monoclinic AmAlCu<sub>2</sub>SbSe<sub>3</sub> (space group P2<sub>1</sub>) was studied in ML-DFT (r2SCAN), where its E<sub>CB2</sub> − E<sub>CB1</sub> equals 0.08 eV.

Within ML-DFT (r2SCAN), hexagonal U<sub>3</sub>PaMn<sub>20</sub>Cu<sub>6</sub>Si<sub>2</sub> (space group P-62m) is found to have a cohesive energy per atom of 3.82 eV per atom.

monoclinic Na<sub>2</sub>CuRu<sub>2</sub>O<sub>6</sub> (space group C2/m) was studied in ML-DFT (r2SCAN), where its electron effective mass for density of states calculations equals 7.8 m_e.

orthorhombic Zn<sub>4</sub>MnSe<sub>4</sub>S (space group Imm2) was studied in ML-r²SCAN shifted to the HSE06 gap, where its optical birefringence (λ → ∞) equals 0.0089.

orthorhombic LiLuSiS<sub>4</sub> (space group Pnma) was studied in ML-DFT (r2SCAN), where its largest phonon band gap equals 86 1/cm.

Within ML-DFT (r2SCAN), Ca2B3Sn2 (space group P63/mmc) is found to have a transverse contraction ratio of 0.225.

Within ML-DFT (r2SCAN), trigonal Hf<sub>2</sub>Mg<sub>5</sub>Si<sub>3</sub>Te<sub>5</sub>O<sub>30</sub> (space group P-3m1) is found to have a highest polar LO phonon frequency of 1031 1/cm.

a film of Pt (111) on LaSe (100) was studied in ML-r²SCAN+rVV10, where its contact potential difference Φ(film) − Φ(substrate) equals 3.48 eV.

GdAlSn (space group P-62m) was studied in ML-DFT (r2SCAN), where its ρλ along the worst axis equals 68 ×10⁻¹⁶ Ω m².

Within ML-DFT (r2SCAN), tetragonal TmGeO (space group P4/nmm) is found to have an ε<sub>2</sub>^inter(0.75 eV) of 3.57.

Within ML-DFT (r2SCAN), orthorhombic Nb<sub>3</sub>Rh<sub>2</sub>PtIn<sub>3</sub> (space group Amm2) is found to have a reflectance at 450 nm of 54.3 %.

Tl3GeClF10 (space group P-4) was studied in ML-DFT (r2SCAN), where its cohesive energy per atom equals 3.43 eV per atom.

MgThN2 (space group Pnma) was studied in ML-DFT (r2SCAN), where its high-frequency edge of the phonon DOS equals 680 1/cm.

cubic Ru<sub>2</sub>PdIn (space group Fm-3m) was studied in ML-DFT (PBEsol), where its Young's modulus E equals 186 GPa.

orthorhombic Er<sub>4</sub>ZrCrTe<sub>2</sub> (space group Amm2) was studied in ML-DFT (r2SCAN) (remark: 4f moments left out), where its mean-field ordering temperature equals 814 K.

Mn3Rh2Sb(NO4)6 (space group P1) was studied in ML-r²SCAN+U, where its stiffness coefficient c<sub>66</sub> equals 23.4 GPa.

rhombohedral La<sub>16</sub>Co<sub>3</sub>Sb<sub>9</sub>Rh<sub>3</sub> (space group R-3m) was studied in ML-r²SCAN+rVV10, where its reflectance at 550 nm equals 42.5 %.

triclinic Sr<sub>2</sub>AlPO<sub>6</sub> (space group P-1) was studied in ML-r²SCAN+U shifted to the HSE06 gap, where its long-wavelength refractive index equals 1.75.

Within ML-r²SCAN shifted to the HSE06 gap, orthorhombic Pa<sub>2</sub>O<sub>5</sub>H<sub>2</sub> (space group Cmmm) is found to have an optical birefringence (λ → ∞) of 0.152.

monoclinic Ag<sub>2</sub>MnSb<sub>2</sub>S<sub>6</sub> (space group C2/m) was studied in ML-DFT (r2SCAN), where its log-log slope of magnetic moment versus volume equals 0.19.

Within ML-r²SCAN+rVV10, monoclinic Ge<sub>6</sub>PSe<sub>3</sub>S<sub>2</sub> (space group C2/m) is found to have an atomisation energy per atom including spin-orbit effects of 3.59 eV per atom.

Within ML-DFT (r2SCAN), tetragonal YSc<sub>2</sub>TiSb<sub>2</sub> (space group I4mm) is found to have a resistivity scaling figure of merit ρλ for the best axis of 25.4 ×10⁻¹⁶ Ω m².

Within ML-DFT (r2SCAN), hexagonal Ca<sub>3</sub>RhZn<sub>3</sub>Si<sub>2</sub> (space group P-62m) is found to have a small-sphere absorption in water over the 400–700 nm range of 18.4 μm²/μm³.

monoclinic NaEuAsS<sub>4</sub> (space group C2/m) (temp. 300 K) was studied in ML-DFT (r2SCAN), where its wavenumber below which vibrational modes carry 50% of the heat current equals 29.3 1/cm.